Neural-network predictions for known or invented materials

compound  symmetry  method  remark  result
trigonal Ga2ZrS4  P3m1, no. 156  ML-r2SCAN+rVV10  -  rigidity modulus 22.9 GPa
4H-SiC (000-1) contacted by Ta3Sn  -  ML-r2SCAN with HSE06 band edges  this method failed a lab check  Schottky barrier height for electrons 1.60 eV
tetragonal YbIrIn5  P4/mmm, no. 123  ML-r2SCAN meta-GGA  -  bulk modulus B 76 GPa
monoclinic Ti5O5C  C2/m, no. 12  ML-r2SCAN meta-GGA  -  ρ(300 K) 60 uOhm cm